| crystal | symmetry | system | method | remark | result |
|---|---|---|---|---|---|
| amorphous Nb₀.₅₁Ta₀.₂₁Ti₀.₁₆Si₀.₁₂Ox | - | - | ML-r2SCAN with HSE06's shift | a learned potential made the glass; this method failed a lab check | estimated Tauc-plot optical bandgap 4.25 eV |
| monolayer WS2 on IrO2(110) | - | - | ML-r2SCAN+rVV10 with HSE06 band edges | this method failed a lab check | n-type Schottky barrier 1.56 eV |
| amorphous aluminum yttrium scandium oxynitride (Al₀.₈Y₀.₁₂Sc₀.₀₈O₀.₈₆₃N₀.₄₂₅) | - | - | ML-r2SCAN | a learned potential made the glass | formation energy E_f -2.55 eV/atom |
| MgIrCuGa | F4̄3m | - | ML-r2SCAN | - | formation energy from the elements -0.34 eV/atom |
| AcTiO₃Cl | C2/m | - | ML-r2SCAN | - | effective mass of electrons 8.6 m_e |
| Cu(100)/MoSi₂N₄ monolayer | - | - | ML-r2SCAN+rVV10 with HSE06 band edges | this method failed a lab check | n-type Schottky barrier 0.13 eV |
| P4/mcc NbTe4(100) on Fm-3m MgO(100) | - | - | ML-r2SCAN+rVV10 | this method failed a lab check | work of separation per unit area 0.32 J/m^2 |
| CoSi₂(111)/GeS monolayer | - | - | ML-r2SCAN+rVV10 | - | ideal work of separation (unrelaxed) 1.18 J/m^2 |
| two-layer TiNBr | - | - | ML-r2SCAN+rVV10 | this method failed a lab check | separation energy per unit area 0.245 J/m^2 |
| Ca4AuIn | P21/m | (111) surface | ML-r2SCAN+rVV10 | - | electron work function 2.94 eV |
| Ga(010) deposited on LaOBr(001) | - | - | ML-r2SCAN+rVV10 with HSE06 band edges | - | n-type Schottky barrier 1.90 eV |
| film of AgInO₂(011̄2) on LiF(100) | - | - | ML-r2SCAN+rVV10 with HSE06 band edges | - | Ev(AgInO₂) - Ev(LiF) 3.96 eV |
| Mg3Ni2Ga | Fd-3m | - | ML-r2SCAN | - | formation energy from the elements -0.27 eV/atom |
| P-62m TaN(10-10) on Pnma LaScO3(100) | - | - | ML-r2SCAN+rVV10 with HSE06 band edges | this method failed a lab check | n-type Schottky barrier 1.96 eV |
| film of RbTmS₂(0001) on Zr₃GeO₈(001) | - | - | ML-r2SCAN+rVV10 | this method failed a lab check | work of separation per unit area 0.23 J/m^2 |
| C22H36N2O8S2 | P-1 | (100) surface | ML-r2SCAN+rVV10 | - | ionization potential 5.39 eV |